Estimates, from a fitted model

# ML-estimated Debye temperature [K]; ML-estimated thermal conductivity k [W/(m K)]; ML-estimated isotropic shear modulus [gigapascals]; ML-estimated formation enthalpy [eV atom⁻¹]
KCr2Ta2 [#139]: 222 10.6 33.5 0.16
Sr2Zn2NiAs2O2: 253 2.02 39.0 -1.46
OsSc6Si2: 389 3.03 51 -0.69
Nb0.93Zr0.07: 258 25.2 32.2 -0.03
ZrFO: 441 4.65 58 -3.52
Y2InTe3: 190 1.08 20.9 -1.31
Na3La2Sb3O12 [#15]: 425 2.24 53 -2.38
KWO3: 510 96 114 -2.25
Ta4P3 [#139]: 362 13.5 107 -0.81
Ta2V3.2Si0.8: 394 12.3 101 -0.31
Cr3Fe: 557 9.2 110 0.07
LiErP4O12 (lithium erbium tetraphosphate) [#15]: 466 2.24 35.1 -2.78
VPGa: 469 14.3 87 -0.57
Bi2W3F15O15: 199 1.05 12.4 -1.58
CaCo1.85Ru0.01As2: 274 15.2 45.3 -0.63
V2Ga4Cu: 424 4.99 76 -0.22